Machine-learning estimates, not calculations

1. hexagonal La2O3 (space group P-3m1), complex of Ba on the La site and an O vacancy: ML-predicted HSE06 (remark: shallow levels aren't counted) -1/-3 level, VBM-referenced 5.14 eV
2. beta-Si3N4, C_N substitutional defect in the first coordination shell of a single Ca atom replacing Si: surrogate HSE06 fixed-charge binding energy (q = +2) 2.25 eV
3. monoclinic ZrO2, nearest-neighbour pair of a single Si atom replacing O and the Sc_Zr substitutional defect: ML-predicted HSE06 (remark: shallow levels aren't counted) E(+5/+3) − E_VBM 2.48 eV
4. ceria (CeO2), Na_i defect in the first coordination shell of F on the O sublattice: surrogate HSE06 binding energy (positive if they attract) (Fermi level at mid-gap) 0 eV
5. α-Al2O3, Cl on O's site next to Li on Al's site: ML-HSE06 binding energy (positive if they attract) (Cl_O(+1) + Li_Al(+1) → Cl_O–Li_Al(+2)) 1.43 eV
6. polar orthorhombic HfO2, first-neighbour pair formed by substitutional Ag on the Hf site and a single W atom replacing Hf: estimated HSE06 (remark: shallow levels aren't counted) -3/-4 thermodynamic level (from VBM) 5.24 eV
7. diamond cubic Si (space group Fd-3m), interstitial C next to interstitial Ni: estimated HSE06 fixed-charge binding energy (q = -1) 0.92 eV
8. bixbyite In2O3, complex of La replacing an In atom and an extra, interstitial Mn atom: ML-HSE06 (remark: shallow levels aren't counted) transition level above valence band (+3/+2) 1.29 eV
9. zinc-blende SiGe (space group F-43m), Mg on Si's site next to interstitial F, an ordered alloy: ML-predicted HSE06 binding energy for Mg_Si(-2) + F_i(-1) → Mg_Si–F_i(-3) -0.26 eV
10. 4H-SiC (space group P63mc), Pt_Si-V_Si pair: ML-predicted HSE06 reaction energy gain for Pt_Si(0) + v_Si(0) → Pt_Si–v_Si(0) 1.04 eV
11. Sc2O3 (space group Ia-3), B_int, q = -1, bixbyite: ML-HSE06 long-range migration barrier 2.11 eV
12. GaAs (space group F-43m), Cl_As–V_As complex carrying total charge +1, zinc-blende: ML-HSE06 migration barrier 2.61 eV
13. Hf0.5Zr0.5O2 in hafnia's polar orthorhombic form, with Hf and Zr in alternate (001) planes, single Sr atom replacing Hf with substitutional Si on the O site as its nearest neighbour: ML-estimated HSE06 stabilization energy of the pair in Si_O(0) + Sr_Hf(-2) → Si_O–Sr_Hf(-2) 0.55 eV
14. diamond-cubic Ge (space group Fd-3m), Sn_Ge-Te_Ge pair: ML-predicted HSE06 binding energy (attraction positive) for Sn_Ge(0) + Te_Ge(+2) → Sn_Ge–Te_Ge(+2) 0.06 eV
15. diamond, nearest-neighbour pair of C at an interstitial site and a single Cu interstitial: ML-estimated HSE06 neutral binding energy 3.78 eV
16. rock-salt MgO, substitutional Zr on the Mg site immediately neighbouring Sc on the Mg sublattice: estimated HSE06 (remark: shallow levels aren't counted) thermodynamic +2/+1 level above the valence band 4.94 eV
17. wurtzite AlN, Re on Al's site next to Sr on Al's site: ML-estimated HSE06 neutral-state association energy 2.94 eV
18. zinc-blende BAs, hydrogen atom at an interstitial site beside germanium in place of one boron atom: ML-predicted HSE06 E_B (neutral) 1.6 eV
19. α-quartz SiO2, As on O's site next to N on O's site: ML-estimated HSE06 (remark: shallow levels aren't counted) 0/-1 thermodynamic level (from VBM) 5.18 eV
20. cuprite (Cu2O), nearest-neighbour pair of Ta substituting for Cu and the S_O substitutional defect: surrogate HSE06 charge-conserving binding energy for S_O(0) + Ta_Cu(+2) → S_O–Ta_Cu(+2) -0.02 eV
21. wurtzite GaN (space group P63mc), B on Ga's site next to interstitial Cu: estimated HSE06 binding energy (positive if they attract) (B_Ga(0) + Cu_i(+1) → B_Ga–Cu_i(+1)) 0.83 eV
22. 2H-MoS2, one Mg atom in place of a host Mo atom immediately neighbouring Zr occupying one Mo site: estimated HSE06 energy gain upon Mg_Mo(-1) + Zr_Mo(-2) → Mg_Mo–Zr_Mo(-3) -0.34 eV
23. hexagonal BN, one B atom in place of a host N atom as a nearest neighbour of Nb on the B sublattice: ML-estimated HSE06 (remark: shallow levels aren't counted) +1/0 thermodynamic level (from VBM) 2.44 eV
24. GeO2 (space group P42/mnm), Ca_i^+2, rutile: ML-estimated r2SCAN hopping barrier for long-range diffusion 0.45 eV